Estimates, from a fitted model

compound | ML-estimated highest zone-centre phonon frequency [wavenumbers]
Zn0.94Cu0.06O is 583
AuCeIn2 is 162
Bi0.9C0.1 is 296
AgCl6InK2 is 308
Mo2O7Sr2Zn (P-421m) is 779
MgN6 (P63/mmc) is 2354
KSi8 (Fddd) is 501
CsLiTiO4 (F-43m) is 916
Ni(HSe)2 is 1963
Br5Li3Pb is 248
Ca2FeO10Tc2V is 866
InO24Y7Zr6 is 776
GaLiO8S2 is 1298
Hg1.13Se1.2Te0.8 is 209
Er0.8Bi0.2Br3 is 214
ErSbRh is 202
NaO10V4 is 1036
RbOZr0.98Pt0.02N is 797
Co2O3 is 675
Y2AlGe2 (C2/c) is 307
TlBiO3 is 548
MgNaP is 331
AsO8Rb3 is 893
CsMo2P3O14 is 1300
Ga12Nb (Fm-3m) is 235
Br6GeHg3Se2 is 277
Ba0.96Hg0.04Se is 127
Al2NiTe4 is 360
F3I is 601
BaCa6Al2Ge5 is 320
Al2Mg2P4Sr (Cm) is 436
As2CaO9Ta2 is 961